Learned estimates of DFT results for possibly hypothetical materials (not first-principles results)

ML-DFT-r2SCAN run on Mn2 Ru2 Ta1 Ti3(010) (space group Cm) finished: work function φ = 4.48 eV
ML-r2SCAN+rVV10 run on Al3Sc (111) on top of B-terminated VB2 (0001) (remark: this method failed a lab check) finished: work of separation W_sep = 3.26 J m⁻²